Learned estimates of DFT results for real and hypothetical materials.

At the ML-r2SCAN meta-GGA level, CaYSi₄N₇ in P-3 shows an average LTC at 300 K excluding isotope scattering, from r2SCAN Boltzmann transport calculations of 7.2 W/m-K.

At the ML-r2SCAN meta-GGA level, ZnGa₄Fe₃Ni₃BO₁₆ in C2/c (300 K) shows a lattice thermal conductivity without isotope scattering of 13.5 W/m-K.

At the ML-r²SCAN+U level, ordered Mg₁.₂Zn₁.₈MnO₅ in P4/mbm (300 K) shows a lattice thermal conductivity without isotope scattering of 10.1 W/m-K.

According to ML-r2SCAN meta-GGA, InAsSe₃ in Cmc2₁ (300 K) has a lattice thermal conductivity without isotope scattering of 1.49 W/m-K.

At the ML-r2SCAN meta-GGA level, Ba2BiO3Cl in P-1 (at 300 K) shows a lattice thermal conductivity without isotope scattering of 1.28 W/m-K.

According to ML-r²SCAN+rVV10, Tl₂Zn₃Bi₃PS₇ in Pc (300 K) has a lattice thermal conductivity without isotope scattering of 0.45 W/m-K.

According to ML-r²SCAN+rVV10, Cu₂MgCSe₄ in Pc has an average LTC at 300 K excluding isotope scattering, from r2SCAN Boltzmann transport calculations of 1.56 W/m-K.

According to ML-r²SCAN+U, Zn₂NbBO₆ in Pmna (300 K) has a lattice thermal conductivity without isotope scattering of 3.00 W/m-K.

At the ML-r2SCAN meta-GGA level, ZnAsP in Pmn2₁ (300 K) shows a lattice thermal conductivity without isotope scattering of 19.5 W/m-K.

According to ML-r2SCAN meta-GGA, LaBiSbRhO₇ in Imma (300 K) has a lattice thermal conductivity without isotope scattering of 3.6 W/m-K.

At the ML-r2SCAN meta-GGA level, K₂ZnSnSe₄ in R-3 shows an average LTC at 300 K excluding isotope scattering, from r2SCAN Boltzmann transport calculations of 0.64 W/m-K.

At the ML-r2SCAN meta-GGA level, Cs5Au5HgBi4 in Fmm2 (temperature: 300) shows an average LTC at 300 K excluding isotope scattering, from r2SCAN Boltzmann transport calculations of 0.240 W/m-K.

At the ML-r2SCAN meta-GGA level, La3Ag3Bi4 in P2 (at 300 K) shows a lattice thermal conductivity without isotope scattering of 1.31 W/m-K.

According to ML-r2SCAN meta-GGA, Sb2ZnSiSeS3 in Cm has an average LTC at 300 K excluding isotope scattering, from r2SCAN Boltzmann transport calculations of 2.60 W/m-K.

According to ML-r²SCAN+rVV10, Y₉Ga₅S₂₁ in R3 has an average LTC at 300 K excluding isotope scattering, from r2SCAN Boltzmann transport calculations of 0.77 W/m-K.

At the ML-r2SCAN meta-GGA level, Al₂Fe₂Ag₄SO₇ in P-1 shows an average LTC at 300 K excluding isotope scattering, from r2SCAN Boltzmann transport calculations of 4.2 W/m-K.

At the ML-r²SCAN+rVV10 level, ordered Al₀.₅In₀.₅Zn₃As₃ in C2/m (300 K) shows a lattice thermal conductivity without isotope scattering of 1.22 W/m-K.

At the ML-r2SCAN meta-GGA level, Ba₂Gd(BO₃)₂Cl in P2₁/m (300 K) shows a lattice thermal conductivity without isotope scattering of 1.18 W/m-K.

According to ML-r2SCAN meta-GGA, KNd₂NbO₆ in Amm2 (300 K) has a lattice thermal conductivity without isotope scattering of 3.6 W/m-K.

At the ML-r²SCAN+rVV10 level, PGa₂Se₄ in P4/nnc shows an average LTC at 300 K excluding isotope scattering, from r2SCAN Boltzmann transport calculations of 3.5 W/m-K.

At the ML-r2SCAN meta-GGA level, BaTl6O4N4 in C2/c (temperature: 300) shows an average LTC at 300 K excluding isotope scattering, from r2SCAN Boltzmann transport calculations of 0.99 W/m-K.

According to ML-r2SCAN meta-GGA, KGaH₃BP₂O₁₀ in C2/c (300 K) has a lattice thermal conductivity without isotope scattering of 2.08 W/m-K.

According to ML-r²SCAN+rVV10, MgGaAlTe₂O₂ in P1 (300 K) has a lattice thermal conductivity without isotope scattering of 6.8 W/m-K.

At the ML-r²SCAN+rVV10 level, Na₃Y₂USe₆ in C2/m (300 K) shows a lattice thermal conductivity without isotope scattering of 3.18 W/m-K.